Task: estimate the ML-r2SCAN+rVV10 result for Im-3m K(100) on P63/mcm Ti5Si3(0001) (remark: this method failed a lab check).
Answer: interface separation energy 0.93 J/m2